Estimates, from a fitted model

Each compound, then its ML-estimated nanoindentation hardness [GPa]
MnGa$_2$ = 5.1
Si$_2$Pt = 10.3
Cr$_{1.96}$Co$_{0.04}$GeC = 2.67
BaAl$_2$GeS$_6$ = 4.70
Y1.6Lu0.4ZrRuRh2Al3 = 7.0
FeBi$_3$ (space group Im$\bar{3}$) = 1.59
Cu$_{0.05}$Te$_{2.84}$As$_{1.9}$Se$_{0.06}$ = 1.26
Ti$_{0.9}$Zr$_{0.1}$B$_2$ = 26.0
Pt$_{0.9}$Au$_{0.1}$ = 1.28
RhIrGa = 5.0
ordered ZrSi$_{0.5}$Ge$_{0.5}$ = 9.8
HfF$_5$Pb$_2$ = 2.08
K2PH15O11 (space group P21/c) = 0.86
InCuPbS$_3$ = 1.65
CuGd(AsS$_3$)$_2$ = 2.04
LaScSb$_{0.95}$P$_{0.05}$ = 3.31
ZrSnSi = 6.1
Sr$_2$Ce$_3$C = 1.12
YRh3S = 4.80
Zn$_2$GeSe$_4$ = 2.87
Ag$_{0.165}$Cu$_{0.935}$Pt$_{0.83}$Pd$_{0.14}$Bi$_{0.97}$S$_{2.96}$ = 1.49
Er$_2$H$_2$C = 6.6
Hf$_{2.24}$Ge$_{1.76}$ = 6.8
Cu$_5$SiB$_2$ = 9.8
HoCo3Te2 = 4.51
TaNbVSeW (space group Im$\bar{3}$m) = 6.8
TiGa$_{0.59}$Si$_{1.41}$ = 9.1
Hf$_{0.3}$Nb$_{0.7}$B$_2$ (space group P6/mmm) = 23.0
AuSP = 2.49
Hf$_2$ZrTl$_4$NiAu$_3$ = 3.51
HfMn$_2$Si$_2$ = 9.0
V$_{2.88}$Hf$_{0.12}$Ni = 8.0